Surrogate-model predictions

We ran ML-estimated HSE06 hybrid DFT on the La_Zr-Ge_Zr complex in zirconium orthosilicate in I41/amd and found that its binding energy (positive if they attract) (Fermi level at mid-gap) is 0.28 eV.
When Te migration by the vacancy mechanism in AlN in P63mc (wurtzite, on N's site, paired with a vacancy of N, charge 0) is calculated with surrogate HSE06 hybrid DFT, the migration barrier is 5.05 eV.
When the K_i-O_Al complex in theta-aluminium oxide in C2/m is calculated with estimated HSE06 hybrid DFT, the binding energy (positive if they attract) (between neutral defects) is 4.97 eV.
We ran ML-HSE06 hybrid DFT on the Fe_i-V_Sc complex in bixbyite scandium(III) oxide (remark: shallow levels aren't counted) and found that its transition level above valence band (-1/-2) is 3.83 eV.